Compound  Space group  Functional  Electron effective mass [m_e]
C9H18Sb2O2  P2/m, monoclinic  ML-r2SCAN+rVV10  2.04